Crystal, Symmetry, Method, Plasma frequency [eV]
tetragonal Ag4SrZn2, #139, ML-r²SCAN, 5.58
Cr3Mo4Rh2, Amm2, ML-r²SCAN, 3.13
orthorhombic Ge3NiSr2, #69, ML-r²SCAN, 3.01
monoclinic Co10Ga2La5Si7, #12, ML-r²SCAN, 1.88
La4InAl, I4/mmm, ML-r²SCAN, 3.00
NbRuPt2, P4/mmm, ML-r²SCAN, 4.89
rhombohedral FeNi3Si4, #146, ML-r²SCAN, 1.97
monoclinic Ag2W4Y3, #12, ML-r²SCAN, 2.98